Surrogate-model predictions

Crystal & Symmetry & Case & Method & Remark & Result \\
\hline
tetragonal rutile SnO₂ & - & beryllium dopant on a tin site adjacent to a beryllium dopant on a tin site & ML-estimated hybrid DFT (HSE06) & - & complex binding energy for Be_Sn× + Be_Sn• ⇌ (Be_Sn-Be_Sn)• (energy cost of separating the pair) 1.68 eV \\
bixbyite In₂O₃ & #206 & calcium dopant on an indium site adjacent to a barium dopant on an indium site & ML-hybrid DFT (HSE06) & - & complex binding energy for Ba_In× + Ca_In× ⇌ (Ba_In-Ca_In)× (energy cost of separating the pair) 0.83 eV \\
Te1 Zn1 & #216 & manganese dopant on a zinc site adjacent to a lanthanum dopant on a zinc site & ML-hybrid DFT (HSE06) & - & complex binding energy for La_Zn• + Mn_Zn× ⇌ (La_Zn-Mn_Zn)• (energy cost of separating the pair) 0.16 eV \\
CuAu-I ordered In₀.₅Ga₀.₅As & - & interstitial nickel atom adjacent to a hafnium dopant on a gallium site, atomically ordered alloy & estimated hybrid DFT (HSE06) & - & complex binding energy for neutral pair from neutral constituents (energy cost of separating the pair) 0.15 eV \\
Hf1 O2 & #29 & interstitial copper atom adjacent to a tantalum dopant on a hafnium site & ML-predicted hybrid DFT (HSE06) & - & complex binding energy for Ta_Hf• + Cuᵢ••• ⇌ (Ta_Hf-Cuᵢ)•••• (energy cost of separating the pair) -0.16 eV \\
hafnon (HfSiO₄) & - & phosphorus dopant on a hafnium site adjacent to an aluminum dopant on a silicon site & ML-predicted hybrid DFT (HSE06) & shallow levels aren't counted & (0/+1) level relative to the valence band maximum 0.5 eV \\
β-Si₃N₄ & - & interstitial manganese atom adjacent to a vacancy on the silicon sublattice & ML-predicted hybrid DFT (HSE06) & - & complex binding energy for Fermi energy at the conduction band edge (energy cost of separating the pair) 1.23 eV \\
Si2N2O & Cmc21 & Ti on Si's site next to interstitial H & ML-estimated hybrid DFT (HSE06) & shallow levels aren't counted & (0/+1) level relative to the valence band maximum 3.27 eV \\
diamond cubic Si & #227 & fluorine substitutional adjacent to an aluminum substitutional & ML-predicted hybrid DFT (HSE06) & - & complex binding energy for Al_Si′ + F_Si••• ⇌ (Al_Si-F_Si)•• (energy cost of separating the pair) 2.37 eV \\
cubic Sc2O3 & Ia-3 & Mg on Sc's site next to a vacancy of Sc & ML-estimated hybrid DFT (HSE06) & - & complex binding energy for Mg_Sc′ + V_Sc× ⇌ (Mg_Sc-V_Sc)′ (energy cost of separating the pair) 0.29 eV \\
cubic ZnS & - & interstitial hydrogen atom adjacent to a gallium dopant on a zinc site & surrogate hybrid DFT (HSE06) & shallow levels aren't counted & (0/+2) level relative to the valence band maximum 1.49 eV \\
diamond-cubic Ge & #227 & nickel substitutional adjacent to a boron substitutional & ML-hybrid DFT (HSE06) & - & complex binding energy for B_Ge′ + Ni_Ge× ⇌ (B_Ge-Ni_Ge)′ (energy cost of separating the pair) -0.01 eV \\
wurtzite GaN & - & vacancy on the nitrogen sublattice adjacent to a lanthanum dopant on a gallium site & estimated hybrid DFT (HSE06) & shallow levels aren't counted & (+2/+3) level's depth below the conduction band minimum 2.57 eV \\
zincblende SiC & - & niobium dopant on a carbon site adjacent to a nitrogen dopant on a carbon site & ML-predicted hybrid DFT (HSE06) & shallow levels aren't counted & (0/+1) level relative to the valence band maximum 2.15 eV \\
O4 Si1 Zr1 & #141 & yttrium dopant on a zirconium site adjacent to an aluminum dopant on a silicon site & surrogate hybrid DFT (HSE06) & - & complex binding energy for Fermi energy at mid-gap (energy cost of separating the pair) -0.38 eV \\
rutile GeO2 & P42/mnm & B on Ge's site next to N on O's site & ML-hybrid DFT (HSE06) & - & complex binding energy for Fermi energy at the conduction band edge (energy cost of separating the pair) -0.52 eV \\